A fitted model's guesses (not first-principles results).

MoRh2Al8 (Immm, No. 71) by ML-r2SCAN meta-GGA → Poisson's ratio (μ) 0.241
HgAl2Se4 (Fd-3m) by ML-r2SCAN+rVV10 → Poisson's ratio (μ) 0.333
Mg2CuAu4In (R-3m, No. 166) by ML-r2SCAN meta-GGA → Poisson's ratio (μ) 0.417
La2GeS5 (I-42d) by ML-r2SCAN meta-GGA → Poisson's ratio (μ) 0.294
Sr2LiGe (P21/m, No. 11) by ML-r2SCAN meta-GGA → Poisson's ratio (μ) 0.226
AcHg6Ge6Mo5 (P4/mmm, No. 123) by ML-r2SCAN meta-GGA → Poisson's ratio (μ) 0.323
Y6SnTe3Se2 (C2/m, No. 12) by ML-r2SCAN+rVV10 → Poisson's ratio (μ) 0.261
Y3Ag2Sc9 (Immm) by ML-r2SCAN meta-GGA → Poisson's ratio (μ) 0.268
ZnAg4Mg3 (P4/mmm, No. 123) by ML-r2SCAN meta-GGA → Poisson's ratio (μ) 0.329
N8H12Cl2S (C2/c, No. 15) by ML-r2SCAN+rVV10 → Poisson's ratio (μ) 0.328
Pb2InLaS5 (Cmc21, No. 36) by ML-r2SCAN+rVV10 → Poisson's ratio (μ) 0.293
Ho3Zn11 (Immm, No. 71) by ML-r2SCAN meta-GGA → Poisson's ratio (μ) 0.278
In5Rh2F12 (C2/m) by ML-r2SCAN meta-GGA → Poisson's ratio (μ) 0.349
EuCuAl (P-62m, No. 189) by ML-r2SCAN meta-GGA → Poisson's ratio (μ) 0.282
CaIrGe (I41md, No. 109) by ML-r2SCAN meta-GGA → Poisson's ratio (μ) 0.344
SrGa3Cu5Sn2 (R-3, No. 148) by ML-r2SCAN meta-GGA → Poisson's ratio (μ) 0.320
Sr2TiRh3As4 (P-4m2, No. 115) by ML-r2SCAN meta-GGA → Poisson's ratio (μ) 0.338
Y4In2SnGe4 (C2/m) by ML-r2SCAN meta-GGA → Poisson's ratio (μ) 0.286
AlFeIr6 (P4/mmm, No. 123) by ML-r2SCAN meta-GGA → Poisson's ratio (μ) 0.281
Ag2CdSiS4 (Pmn21) by ML-r2SCAN meta-GGA → Poisson's ratio (μ) 0.376
Pt2Ir (Fddd, No. 70) by ML-r2SCAN meta-GGA → Poisson's ratio (μ) 0.354
Sc3TlC (P-3m1, No. 164) by ML-r2SCAN meta-GGA → Poisson's ratio (μ) 0.193
TlCaPS4 (P-1, No. 2) by ML-r2SCAN meta-GGA → Poisson's ratio (μ) 0.299
KSrF3 (Pnma, No. 62) by ML-r2SCAN meta-GGA → Poisson's ratio (μ) 0.325